| Crystal | Symmetry | Functional | Zero point energy [meV/atom] |
|---|---|---|---|
| BiThNSe2 | P4/nmm, No. 129 | ML-DFT (r2SCAN) | 32.5 |
| InAgP2Se4O2 | P-3, No. 147 | ML-r2SCAN+rVV10 | 46.2 |
| potassium gallium cobalt oxide (K5Ga3Co2O10) | R-3m, No. 166 | ML-DFT (r2SCAN) | 59.3 |
| PbCuCrS3 | Cmcm | ML-r2SCAN+rVV10 | 35.8 |
| Li8GeO3N2 | C2 | ML-DFT (r2SCAN) | 80 |
| LiCaSb | Pnma | ML-r2SCAN+rVV10 | 34.9 |
| CrNi3 | Pm-3m | ML-DFT (r2SCAN) | 38.4 |
| thallium gold oxide (TlAuO2) | Imma, No. 74 | ML-DFT (r2SCAN) | 48.4 |
| yttrium vanadium chromium oxide (Y2VCrO6) | P21/c, No. 14 | ML-r2SCAN+U | 66.9 |
| ZnNiSiO4 | Cmcm, No. 63 | ML-r2SCAN+U | 80 |
| barium chromium oxide (BaCr2O4) | Pmmn, No. 59 | ML-r2SCAN+U | 67.3 |
| BaCu3Mn4O12 | Im-3 | ML-r2SCAN+U | 69.1 |